Neural-network predictions for real and hypothetical materials (not simulated directly).

Within ML-HSE06 + spin-orbit coupling, MgSe/In0.125Ga0.875As0.5Sb0.5 on Si0.25Ge0.75(001) (remark: this method failed a lab check) is found to have a ΔE_v (MgSe relative to In₀.₁₂₅Ga₀.₈₇₅As₀.₅Sb₀.₅) of -2.35 eV.